Estimates, from a fitted model

Columns: ML-estimated formation enthalpy [eV/at.]; ML-estimated volume per atom [Å³]
Pu2Al17: -0.22, 18.07
PuS₂: -1.9, 20.7
UFeBiCl2O11: -1.2, 14.99
LuThSn: -0.66, 28.6
Co₂UAl: -0.38, 14.58
HoPuBiO5: -3.0, 14.65
UCr₄Fe₂Se₃S₈: -0.9, 18.32
ThCdBi₆Se₁₂: -0.57, 28.2